Surrogate-model predictions

1. film of tantalum nitride (10-10) [P-6m2] on cubic NiMnSb(110): ML-estimated r²SCAN+rVV10 interface separation energy 1.73 J/m2
2. Pm-3m ThRh3(100) on Im-3m K(100): ML-estimated r²SCAN+rVV10 interface separation energy 1.41 J/m2
3. film of cubic tetrairon nitride (100) on B2 TiRe(111): ML-estimated r²SCAN+rVV10 interface separation energy 5.37 J/m2
4. film of ZrSi2-type hafnium digermanide (010) on hexagonal holmium(0001): ML-estimated r²SCAN+rVV10 interface separation energy 3.21 J/m2